Machine-learning estimates, not calculations

a tetragonal Rb₂HgO₂(110)/tetragonal Ba₂ZnN₂(001) stack was studied in surrogate r2SCAN+rVV10, where its work per unit area to separate the interface into two free surfaces equals 0.7 J/m2.